- crystalline HfMoC₂ in contact with a-ZrO₂, interfacial oxygen 2 nm⁻²: ML-r2SCAN (remark: a learned potential made the glass; this method failed a lab check) effective work function (EWF) 3.66 eV
- LaOs in contact with a-ZrO₂: ML-r2SCAN (remark: a learned potential made the glass; this method failed a lab check) effective work function (EWF) 3.54 eV
- CaCu on amorphous HfO2: ML-r2SCAN (remark: a learned potential made the glass; this method failed a lab check) effective work function (EWF) 3.28 eV
- NbSr in contact with a-HfO₂: ML-r2SCAN (remark: a learned potential made the glass; this method failed a lab check) effective work function (EWF) 3.23 eV
- Pt₃V in contact with a-ZrO₂: ML-r2SCAN (remark: a learned potential made the glass; this method failed a lab check) effective work function (EWF) 4.73 eV
- Pb₃Sc in contact with a-HfO₂: ML-r2SCAN (remark: a learned potential made the glass; this method failed a lab check) effective work function (EWF) 3.56 eV
- BeCr in contact with a-Al₂O₃: ML-r2SCAN (remark: a learned potential made the glass; this method failed a lab check) effective work function (EWF) 3.86 eV
- largely disordered La₃Cr in contact with a-SiO₂: ML-r2SCAN (remark: a learned potential made the glass; this method failed a lab check) effective work function (EWF) 3.05 eV
- largely disordered Ru₃Be in contact with a-ZrO₂, interfacial oxygen 4.5 nm⁻²: ML-r2SCAN (remark: a learned potential made the glass; this method failed a lab check) effective work function (EWF) 4.63 eV
- Au₃Mg in contact with a-ZrO₂: ML-r2SCAN (remark: a learned potential made the glass; this method failed a lab check) effective work function (EWF) 4.11 eV
- crystalline TaPb in contact with a-Al₂O₃: ML-r2SCAN (remark: a learned potential made the glass; this method failed a lab check) effective work function (EWF) 4.15 eV
- largely disordered AlIr in contact with a-ZrO₂: ML-r2SCAN (remark: a learned potential made the glass; this method failed a lab check) effective work function (EWF) 4.07 eV